Compound  Symmetry  Case  Method  Remark  Result
B-terminated W2B(001)/Pb(111) interface  -  -  ML-r²SCAN+rVV10  this method failed a lab check  interfacial work of separation 1.5 J/m^2
orthorhombic RbYZnTe3  Cmcm, No. 63  -  ML-r²SCAN+rVV10  -  isotope-pure κph at T = 300 K, averaged over directions (BTE, r2SCAN) 1.2 W/m·K
amorphous Ga-Zn-Sr-O (cation ratio Ga:Zn:Sr = 39:34:27)  -  -  ML-r²SCAN+rVV10  a learned potential made the glass  ρ 5.0 g/cm³
Sr3Mg9Ti12O32  Pnnm  -  ML-r²SCAN+U  -  valence-band hole effective mass 14 m₀
Ga0.6875In0.3125As–In0.3125Al0.25Ga0.4375As0.3125Sb0.6875 heterointerface, pseudomorphic on InAs(001)  -  -  ML-HSE06+SOC  this method failed a lab check  conduction-band edge of the second layer above that of the first layer 0.7 eV
amorphous Si14.8Al13.3Ta8.9O46.1N17  -  -  an ML model of a learned potential  -  ρ 4.2 g/cm³
Li6NBr3  I4/m  -  ML-r2SCAN  -  valence-band hole effective mass 11 m₀
orthorhombic SrBi2Nb2O9  Cmc21, No. 36  substitutional Sn impurity at the Bi site, growth conditions giving the lowest defect formation energy  ML-r²SCAN with HSE06 band edges  further charges may be stable  formation energy with the Fermi level at midgap 0.9 eV